{"formula": "LiSeCl", "sg": "#31", "xc": "ML-r2SCAN with spin–orbit coupling", "magnitude of the valence-band spin splitting [meV]": 1.3}
{"formula": "CuScSnSeS2", "sg": "Cmcm", "xc": "ML-r2SCAN with spin–orbit coupling", "magnitude of the valence-band spin splitting [meV]": 0.0}
{"formula": "Ca(PF6)F", "sg": "P-43m", "xc": "ML-r2SCAN with spin–orbit coupling", "magnitude of the valence-band spin splitting [meV]": 0.0}
{"formula": "C₁₈H₁₆ClN₂OI", "sg": "#2", "xc": "ML-r2SCAN with spin–orbit coupling", "magnitude of the valence-band spin splitting [meV]": 0.0}
{"formula": "PdC₁₀Te₂H₁₀Cl₄", "sg": "#12", "xc": "ML-r2SCAN with spin–orbit coupling", "magnitude of the valence-band spin splitting [meV]": 0.0}
{"formula": "CsHg2NbTe4", "sg": "Pna21", "xc": "ML-r2SCAN with spin–orbit coupling", "magnitude of the valence-band spin splitting [meV]": 9.0}
{"formula": "Na₂LuBiTe₄", "sg": "#10", "xc": "ML-r2SCAN with spin–orbit coupling", "magnitude of the valence-band spin splitting [meV]": 0.0}
{"formula": "C₄H₁₁B₁₀ClNO₃Re", "sg": "#1", "xc": "ML-r2SCAN with spin–orbit coupling", "magnitude of the valence-band spin splitting [meV]": 4.4}
{"formula": "La2SrO4", "sg": "I4/mmm", "xc": "ML-r2SCAN with spin–orbit coupling", "magnitude of the valence-band spin splitting [meV]": 0.0}
{"formula": "Rb₂NbOCl₅", "sg": "#107", "xc": "ML-r2SCAN with spin–orbit coupling", "magnitude of the valence-band spin splitting [meV]": 0.0}
{"formula": "SrLaO₂F", "sg": "#129", "xc": "ML-r2SCAN with spin–orbit coupling", "magnitude of the valence-band spin splitting [meV]": 0.0}
{"formula": "Ca₂HgCl₆", "sg": "#14", "xc": "ML-r2SCAN with spin–orbit coupling", "magnitude of the valence-band spin splitting [meV]": 0.0}
{"formula": "Cs2KSc3F12", "sg": "R-3m", "xc": "ML-r2SCAN with spin–orbit coupling", "magnitude of the valence-band spin splitting [meV]": 0.0}
{"formula": "RaCl₂F₈", "sg": "#82", "xc": "ML-r2SCAN with spin–orbit coupling", "magnitude of the valence-band spin splitting [meV]": 2.0}
{"formula": "TlBSe2", "sg": "Pmm2", "xc": "ML-r2SCAN with spin–orbit coupling", "magnitude of the valence-band spin splitting [meV]": 7.2}
{"formula": "MgWMo2Se6", "sg": "Cmcm", "xc": "ML-r2SCAN with spin–orbit coupling", "magnitude of the valence-band spin splitting [meV]": 0.0}
{"formula": "Na3Li9Al4Sb8", "sg": "I222", "xc": "ML-r2SCAN with spin–orbit coupling", "magnitude of the valence-band spin splitting [meV]": 0.2}
{"formula": "Tl5Li3Cl8", "sg": "R-3m", "xc": "ML-r2SCAN with spin–orbit coupling", "magnitude of the valence-band spin splitting [meV]": 0.0}
{"formula": "SrLi₂La₂ZrS₇", "sg": "#63", "xc": "ML-r2SCAN with spin–orbit coupling", "magnitude of the valence-band spin splitting [meV]": 0.0}
{"formula": "BaSrScAlS₅", "sg": "#2", "xc": "ML-r2SCAN with spin–orbit coupling", "magnitude of the valence-band spin splitting [meV]": 0.0}
{"formula": "KNaSeO4", "sg": "P3m1", "xc": "ML-r2SCAN with spin–orbit coupling", "magnitude of the valence-band spin splitting [meV]": 0.0}
{"formula": "Si₁₂H₈N₂O₄Se", "sg": "#15", "xc": "ML-r2SCAN with spin–orbit coupling", "magnitude of the valence-band spin splitting [meV]": 0.0}
{"formula": "La9Sc3Br24N4", "sg": "Pm", "xc": "ML-r2SCAN with spin–orbit coupling", "magnitude of the valence-band spin splitting [meV]": 0.5}
{"formula": "As₃PS₄", "sg": "#166", "xc": "ML-r2SCAN with spin–orbit coupling", "magnitude of the valence-band spin splitting [meV]": 0.0}